Machine-learning estimates, not calculations

Task: estimate the estimated r2SCAN+rVV10 result for I4/mcm Mo5Ge3(100) on I4/mmm WSi2(001).
Answer: work of separation per unit area 2.71 J/m^2

Task: estimate the estimated r2SCAN+rVV10 result for V(110) deposited on YAlO3(010) (orthorhombic perovskite type) (remark: this method failed a lab check: a work of adhesion's change between two substrates).
Answer: interface separation energy 3.09 J/m^2

Task: estimate the estimated r2SCAN+rVV10 result for Au(100) (Fm-3m) grown on HfH2(101) (I4/mmm).
Answer: work of separation per unit area 2.88 J/m^2

Q: What does estimated r2SCAN+rVV10 give for BeO2H2(001) (P2_12_12_1) grown on CdTe(110) (F-43m)?
A: The work of separation per unit area is 0.37 J/m^2.

Q: What does estimated r2SCAN+rVV10 give for BaAg5(0001) (P6/mmm) grown on Co2AlSi2(0001) (P-3m1)?
A: The work of separation per unit area is 2 J/m^2.

Q: What does estimated r2SCAN+rVV10 give for GdScO3(001) (Pnma) grown on Ba3V2O8(01-12) (R-3m)?
A: The work of separation per unit area is 1.51 J/m^2.

Task: estimate the estimated r2SCAN+rVV10 result for Sr(111) deposited on B-terminated ReB2(0001) (rhenium diboride type) (remark: this method has passed no lab check, and failed one on pairs that react).
Answer: interface separation energy 2.35 J/m^2

Q: What does estimated r2SCAN+rVV10 give for Ga2Te5(100) (I4/m) grown on NaYS2(0001) (R-3m)?
A: The work of separation per unit area is 0.4 J/m^2.

Task: estimate the estimated r2SCAN+rVV10 result for IrO2(110) (P4_2/mnm) grown on Mo2N(001) (I4_1/amd).
Answer: work of separation per unit area 3.58 J/m^2

Q: What does estimated r2SCAN+rVV10 give for I-42d CuGaSe2(101) on P4mm BaTiO3(110)?
A: The work of separation per unit area is 0.59 J/m^2.

Task: estimate the estimated r2SCAN+rVV10 result for Ni(110) (Fm-3m) grown on LaSeF(10-10) (P6_3/mmc) (remark: this method failed a lab check: work of separation).
Answer: work of separation per unit area 0.63 J/m^2

Task: estimate the estimated r2SCAN+rVV10 result for I-4 Zr3Te(100) on P4/nmm PaAs2(001).
Answer: work of separation per unit area 2.06 J/m^2

Task: estimate the estimated r2SCAN+rVV10 result for Cu(100) (Fm-3m) grown on VH2(110) (Fm-3m).
Answer: work of separation per unit area 2.54 J/m^2

Q: What does estimated r2SCAN+rVV10 give for BaO2(001) (I4/mmm) grown on KMgF3(110) (Pm-3m)?
A: The work of separation per unit area is 0.5 J/m^2.

Task: estimate the estimated r2SCAN+rVV10 result for HfMo2(110) (Fd-3m) grown on RbHoO2(10-14) (R-3m) (remark: this method failed a lab check: work of separation).
Answer: work of separation per unit area 1.72 J/m^2

Task: estimate the estimated r2SCAN+rVV10 result for YMg(110) (Pm-3m) grown on PtCoO2(0001) (R-3m).
Answer: work of separation per unit area 5.48 J/m^2

Task: estimate the estimated r2SCAN+rVV10 result for Pnma PdGe(011) on Pnma Ir3Si4(100).
Answer: work of separation per unit area 3.01 J/m^2

Task: estimate the estimated r2SCAN+rVV10 result for AgMg(110) deposited on TiSi(110) (FeB type) (remark: this method has passed no lab check, and failed one on pairs that react).
Answer: interface separation energy 1.86 J/m^2

Q: What does estimated r2SCAN+rVV10 give for CoSn(0001) (P6/mmm) grown on Ta(110) (Im-3m)?
A: The work of separation per unit area is 5.07 J/m^2.

Q: What does estimated r2SCAN+rVV10 give for YbSi2(11-20) (P6/mmm) grown on LaPb3(100) (Pm-3m)?
A: The work of separation per unit area is 1.35 J/m^2.

Q: What does estimated r2SCAN+rVV10 give for CoGe2(110) (Cmce) grown on BaZnF4(010) (Cmc2_1) (remark: this method failed a lab check: work of separation)?
A: The work of separation per unit area is 0.55 J/m^2.

Task: estimate the estimated r2SCAN+rVV10 result for NbP(001) (I4_1md) grown on RuGa2(001) (Fddd) (remark: this method failed a lab check: work of separation).
Answer: work of separation per unit area 3.93 J/m^2

Task: estimate the estimated r2SCAN+rVV10 result for YAg(110) (Pm-3m) grown on BaF2(111) (Fm-3m) (remark: this method failed a lab check: work of separation).
Answer: work of separation per unit area 0.98 J/m^2

Task: estimate the estimated r2SCAN+rVV10 result for Zr9S2(001) (I4_1/amd) grown on PdCoO2(01-15) (R-3m).
Answer: work of separation per unit area 4.87 J/m^2